Learned estimates of DFT results for possibly hypothetical materials (not calculations)

ML-r²SCAN+rVV10 run on film of cubic SrTiO3(100) on post-perovskite CaPtO3(110) (remark: this method failed a lab check) finished: work of separation = 2.30 J/m²
ML-r²SCAN+rVV10 run on I4/mcm W5Si3(110) on Cmcm Ta3N5(001) (remark: this method failed a lab check) finished: work of separation = 3.06 J/m²
ML-r²SCAN+rVV10 run on film of cubic Ge(111) on sillenite Bi12GeO20(100) (remark: this method failed a lab check) finished: work of separation = 1.15 J/m²
ML-r²SCAN+rVV10 run on film of orthorhombic Sr3GeO(010) on orthorhombic BaZnOS(011) (remark: this method failed a lab check) finished: work of separation = 1.34 J/m²
ML-r²SCAN+rVV10 run on film of cubic Mo3Si(110) on rock-salt LiF(100) (remark: this method failed a lab check) finished: work of separation = 0.67 J/m²
ML-r²SCAN+rVV10 run on film of trigonal TiSe2(0001) on cubic PtSn2(110) (remark: this method failed a lab check) finished: work of separation = 0.48 J/m²
ML-r²SCAN+rVV10 run on Pnma LaLuO3(100) on P63/mmc Ti3AlC2(0001) (remark: this method failed a lab check) finished: work of separation = 2.71 J/m²
ML-r²SCAN+rVV10 run on film of orthorhombic RuSb2(110) on cubic La2Hf2O7(110) (remark: this method failed a lab check) finished: work of separation = 0.53 J/m²
ML-r²SCAN+rVV10 run on film of tetragonal HfO2(100) on tetragonal LaOF(001) (remark: this method failed a lab check) finished: work of separation = 1.83 J/m²
ML-r²SCAN+rVV10 run on film of orthorhombic Ta3N5(110) on β-Ta2N(11-2-1) (remark: this method failed a lab check) finished: work of separation = 3.24 J/m²
ML-r²SCAN+rVV10 run on film of cubic NaF(100) on cubic SiC2N4(110) (remark: this method failed a lab check) finished: work of separation = 0.14 J/m²
ML-r²SCAN+rVV10 run on film of tetragonal NbP(001) on rhombohedral NaHoS2(0001) (remark: this method failed a lab check) finished: work of separation = 0.71 J/m²
ML-r²SCAN+rVV10 run on F-43m TiCoSb(100) on Pm-3m LaZn(110) (remark: this method failed a lab check) finished: work of separation = 2.57 J/m²
ML-r²SCAN+rVV10 run on film of bcc Mo(110) on cubic ScPd3(111) (remark: this method failed a lab check) finished: work of separation = 4.32 J/m²
ML-r²SCAN+rVV10 run on Cmcm Ta3N5(001) on I-42m Cu2CdGeTe4(110), fit 2 (remark: this method failed a lab check) finished: work of separation = 0.82 J/m²
ML-r²SCAN+rVV10 run on film of body-centered tetragonal In(001) on wurtz-stannite Cu2ZnSiS4(010) (remark: this method failed a lab check) finished: work of separation = 0.45 J/m²
ML-r²SCAN+rVV10 run on film of hexagonal CuI(11-20) on orthorhombic SrNbO3(010) (remark: this method failed a lab check) finished: work of separation = 0.94 J/m²
ML-r²SCAN+rVV10 run on film of cubic HfC(100) on tetragonal Si3Ge(112) [diamond structure (110)] (remark: this method failed a lab check) finished: work of separation = 1.89 J/m²
ML-r²SCAN+rVV10 run on film of AlB2-type YSi2(10-11) on cubic Ar(111), coincidence cell 2 (remark: this method failed a lab check) finished: work of separation = 0.16 J/m²
ML-r²SCAN+rVV10 run on film of cubic CaO(100) on perovskite NdScO3(101) (remark: this method failed a lab check) finished: work of separation = 1.31 J/m²
ML-r²SCAN+rVV10 run on Fm-3m YSb(100) on Fd-3m Ge(110), fit 2 (remark: this method failed a lab check) finished: work of separation = 0.96 J/m²
ML-r²SCAN+rVV10 run on film of cubic LaH2(110) on tetragonal Cu2ZnSiTe4(110) (remark: this method failed a lab check) finished: work of separation = 1.49 J/m²
ML-r²SCAN+rVV10 run on film of cubic KBr(100) on cubic Li2S(110), coincidence cell 3 (remark: this method failed a lab check) finished: work of separation = 0.26 J/m²
ML-r²SCAN+rVV10 run on film of cubic ZrB12(111) on hexagonal WSe2(0001) (remark: this method failed a lab check) finished: work of separation = 0.50 J/m²
ML-r²SCAN+rVV10 run on film of fluorite-type PrH2(110) on tetragonal SrS2(100), coincidence cell 2 (remark: this method failed a lab check) finished: work of separation = 1.76 J/m²
ML-r²SCAN+rVV10 run on film of orthorhombic Sr2Ge(001) on tetragonal CuInSe2(103) (remark: this method failed a lab check) finished: work of separation = 1.49 J/m²
ML-r²SCAN+rVV10 run on film of hexagonal Mg(10-11) on cubic NaF(100) (remark: this method failed a lab check) finished: work of separation = 0.29 J/m²
ML-r²SCAN+rVV10 run on film of L12 NbRh3(111) on cubic SrZrO3(100), coincidence cell 3 (remark: this method failed a lab check) finished: work of separation = 1.95 J/m²
ML-r²SCAN+rVV10 run on film of tetragonal HfSiS(001) on orthorhombic AlInN2(010) [wurtzite (10-10)] (remark: this method failed a lab check) finished: work of separation = 0.74 J/m²
ML-r²SCAN+rVV10 run on film of cubic Fe(100) on orthorhombic P(010) (remark: this method failed a lab check) finished: work of separation = 2.33 J/m²
ML-r²SCAN+rVV10 run on C2/c Ta2O5(110) on F-43m BeTe(110) (remark: this method failed a lab check) finished: work of separation = 0.82 J/m²
ML-r²SCAN+rVV10 run on film of orthorhombic SrZnO2(101) on tetragonal Ti5Te4(110) (remark: this method failed a lab check) finished: work of separation = 1.02 J/m²